Surrogate-model predictions

Within ML-estimated HSE06, a complex of an As atom occupying a Hf site and Ca substituting for Hf in monoclinic HfO2 is found to have a binding energy (positive if they attract) (Fermi level at mid-gap) of 0.89 eV.
Within ML-HSE06, an interstitial Cu atom and the Sc_Zn substitutional defect on neighbouring sites in wurtzite ZnO is found to have a binding energy (positive if they attract) (Fermi level at the valence band's top) of -1 eV.
Within ML-predicted HSE06, the Be interstitial and the K-on-Ga substitution on neighbouring sites in zinc-blende GaAs is found to have an equilibrium binding energy at mid-gap of 1.81 eV.
Substitutional Ga on the Zr sublattice next to Si on the O site in monoclinic ZrO2 (P21/c) was studied in estimated HSE06, where its association energy for Ga_Zr(-1) + Si_O(0) → Ga_Zr–Si_O(-1) equals 1.59 eV.
Within ML-HSE06, Ag on Ga's site next to Ca on Ga's site in wurtzite GaN (remark: shallow levels aren't counted) is found to have a 0/-1 level relative to the VBM of 0.79 eV.
Within ML-estimated HSE06, the 1NN complex of substitutional Hf on the La site with substitutional Re on the La site in hexagonal La2O3 (remark: shallow levels aren't counted) is found to have a thermodynamic 0/-1 level above the valence band of 4.5 eV.
Within ML-predicted HSE06, N in place of one O atom next to substitutional Y on the Al sublattice in θ-Al2O3 (C2/m) is found to have a defect-pair binding energy for N_O(+2) + Y_Al(0) → N_O–Y_Al(+2) of 0.34 eV.
Within estimated r2SCAN, vacancy-mediated Sb_Si (V_Si partner) carrying total charge -2 in Si (Fd-3m) (diamond-cubic) is found to have a long-range migration barrier of 1.27 eV.